Task: estimate the ML-r²SCAN+rVV10 result for SiAg4GeTe6 (Cmc21) (remark: without LO-TO splitting).
Answer: highest-frequency Γ mode without LO–TO splitting 357 cm-1